Surrogate-model predictions for known or invented materials:

Calculations on RuEuSrH6 in No. 216 with ML-HSE06, on the structure from r2SCAN yield an ε_∞ (HSE06) of 4.6.
With ML-DFT-HSE06, we obtain for NaH3Se2O6 in No. 7 an ion-clamped dielectric constant of 2.8.
Calculations on Mg2FeNbO6 in Fd-3m with ML-DFT-HSE06 yield an ion-clamped dielectric constant of 4.4.
Calculations on Sc2MgS4 in Fd-3m with ML-DFT-r2SCAN yield an ion-clamped dielectric constant of 5.7.
With ML-DFT-HSE06, we obtain for GaMoO4 in C2/m an ion-clamped dielectric constant of 5.3.
Calculations on Si8O13 in No. 148 with ML-DFT-r2SCAN yield an ion-clamped dielectric constant (r²SCAN) of 2.8.
Calculations on Ba2SrCa6V6O24 in P21/c with ML-DFT-r2SCAN yield an ion-clamped dielectric constant of 3.5.
With ML-DFT-r2SCAN, we obtain for Al2CdGa2SiSb2As4 in I4/mmm an ion-clamped dielectric constant (r²SCAN) of 12.